Machine-learning estimates, not calculations

We ran surrogate r2SCAN+rVV10 on Fm-3m SnF3(110) on R-3m RbErS2(10-14) and found that its work of separation is 0.61 J m-2.
We ran surrogate r2SCAN+rVV10 on trigonal La2O2S(0001) covered by cubic ZrRh3(111) (remark: this method failed a lab check: work of separation) and found that its work of separation is 1.55 J m-2.
We ran surrogate r2SCAN+rVV10 on matlockite-type CaHBr(001) covered by tetragonal Sn(100) (remark: this method failed a lab check: work of separation) and found that its work of separation is 0.24 J m-2.
When anti-K2NiF4-type Ca4P2O(001) covered by trigonal Sb2Te(0001) is calculated with surrogate r2SCAN+rVV10 (remark: this method failed a lab check: work of separation), the work of separation is 0.42 J m-2.
When cubic AlAs(100) covered by tetragonal TiAl(001) is calculated with surrogate r2SCAN+rVV10 (remark: this method failed a lab check: work of separation), the work of separation is 3.58 J m-2.
We ran surrogate r2SCAN+rVV10 on Cmcm CaAg(111) on P212121 BaGeO3(001) (remark: this method failed a lab check: work of separation) and found that its work of separation is 1.05 J m-2.
When orthorhombic PtGe2(010) covered by trigonal Ni2In3(10-10) is calculated with surrogate r2SCAN+rVV10, the work of separation is 2.2 J m-2.
When the interface between Sr(111) and rutile-type OsO2(110) is calculated with surrogate r2SCAN+rVV10 (remark: this method has passed no lab check, and failed one on pairs that react), the work of separation is 2.94 J m-2.
When the interface between CoAl(110) and BaO-terminated cubic perovskite-type BaZrO3(001) is calculated with surrogate r2SCAN+rVV10 (remark: this method failed a lab check: a work of adhesion's change between two substrates), the work of separation is 0.83 J m-2.
We ran surrogate r2SCAN+rVV10 on 413 MAX phase AlTi4N3(0001) covered by face-centered cubic Al(110) and found that its work of separation is 3.86 J m-2.
We ran surrogate r2SCAN+rVV10 on P-3m1 La2O2Se(0001) on I41/amd YVO4(100) and found that its work of separation is 1.23 J m-2.
When rhombohedral Ni3Se2(11-20) covered by hexagonal Nb3S4(10-10) is calculated with surrogate r2SCAN+rVV10, the work of separation is 2.1 J m-2.
When SnSe(111) [Cmcm] covered by rhombohedral BaGeF6(11-20) is calculated with surrogate r2SCAN+rVV10, the work of separation is 0.23 J m-2.
When tetragonal NbP(101) covered by body-centered cubic W(100) is calculated with surrogate r2SCAN+rVV10, the work of separation is 5.13 J m-2.
When R-3m CaCN2(01-12) on Fd-3m C(100) is calculated with surrogate r2SCAN+rVV10, the work of separation is 1.24 J m-2.
We ran surrogate r2SCAN+rVV10 on cubic LaMg2(100) covered by tetragonal BaNb4O6(001) and found that its work of separation is 2.61 J m-2.
We ran surrogate r2SCAN+rVV10 on Pnma Co2Si(100) on P4132 Nb3Al2C(100) and found that its work of separation is 5.44 J m-2.
When GdFeO3-type SrRuO3(100) covered by hexagonal MoN(10-11) is calculated with surrogate r2SCAN+rVV10, the work of separation is 3.04 J m-2.
We ran surrogate r2SCAN+rVV10 on P6/mmm VB2(10-12) on Pmmm KAuO2(010) (remark: this method failed a lab check: work of separation) and found that its work of separation is 2.18 J m-2.
We ran surrogate r2SCAN+rVV10 on chalcopyrite CaGeN2(100) covered by B1 LiF(100) and found that its work of separation is 0.62 J m-2.
When orthorhombic antiperovskite Ba3GeO(010) covered by anti-K2NiF4-type Ca4Bi2O(001) is calculated with surrogate r2SCAN+rVV10, the work of separation is 0.65 J m-2.
When hexagonal close-packed Os(0001) covered by cubic Mo3Ga(110) is calculated with surrogate r2SCAN+rVV10, the work of separation is 5.18 J m-2.
When chalcopyrite CuBS2(110) covered by tetragonal FePd(001) is calculated with surrogate r2SCAN+rVV10 (remark: this method failed a lab check: work of separation), the work of separation is 2.25 J m-2.
We ran surrogate r2SCAN+rVV10 on cubic CaO(100) covered by rhombohedral PtTe(0001) (remark: this method failed a lab check: work of separation) and found that its work of separation is 0.56 J m-2.